Machine-learning estimates, not calculations

Calculations on hexagonal Hf2S (0001) with a trigonal Ti3O (0001) overlayer with surrogate r2SCAN+rVV10 yield a work of separation of 3.97 J/m². Calculations on TiO2 (101) (I41/amd) with a cubic Al (100) overlayer with surrogate r2SCAN+rVV10 (remark: this method failed a lab check: work of separation) yield a work of separation of 0.95 J/m². With surrogate r2SCAN+rVV10, we obtain for cubic LaH2 (111) with a tetragonal In (101) overlayer a work of separation of 1.44 J/m². Calculations on Pd(001) on Ti-ended Ti2SnC(0001) (211 MAX structure) with surrogate r2SCAN+rVV10 (remark: this method has passed no lab check, and failed one on pairs that react) yield a work of separation of 5.62 J/m². With surrogate r2SCAN+rVV10, we obtain for tetragonal MoSi2 (001) with a rhombohedral Sb (0001) overlayer a work of separation of 0.97 J/m². Calculations on trigonal Tm2O2S (01-11) with an orthorhombic RuB2 (001) overlayer with surrogate r2SCAN+rVV10 (remark: this method failed a lab check: work of separation) yield a work of separation of 1.71 J/m². With surrogate r2SCAN+rVV10, we obtain for orthorhombic Pd3B (001) with a tetragonal W2B (101) overlayer a work of separation of 4.56 J/m². Calculations on trigonal ZrTe2 (0001) with an orthorhombic Mo2C (010) overlayer with surrogate r2SCAN+rVV10 yield a work of separation of 1.57 J/m². With surrogate r2SCAN+rVV10, we obtain for orthorhombic V3B4 (001) with a tetragonal TiAl3 (001) overlayer a work of separation of 4.13 J/m². Calculations on Fm-3m KBr(100) on P-3m1 SrMg2Sb2(10-11) with surrogate r2SCAN+rVV10 yield a work of separation of 0.41 J/m². With surrogate r2SCAN+rVV10, we obtain for orthorhombic NiB (010) with a cubic YPt2 (111) overlayer a work of separation of 3.34 J/m². Calculations on tetragonal FePd (001) with a tetragonal Ba2Nb5O9 (001) overlayer with surrogate r2SCAN+rVV10 yield a work of separation of 2.86 J/m². Calculations on Immm V3B4(001) on F-43m BN(110) with surrogate r2SCAN+rVV10 (remark: this method failed a lab check: work of separation) yield a work of separation of 2.43 J/m². Calculations on orthorhombic TaIrTe4 (001) with an orthorhombic NbB (111) overlayer with surrogate r2SCAN+rVV10 yield a work of separation of 1.21 J/m². Calculations on Fm-3m Cu(111) on Cccm SrGa2Te4(010) with surrogate r2SCAN+rVV10 (remark: this method failed a lab check: work of separation) yield a work of separation of 0.82 J/m². With surrogate r2SCAN+rVV10, we obtain for cubic VN (100) with a tetragonal Nb3Si2 (110) overlayer a work of separation of 2.82 J/m².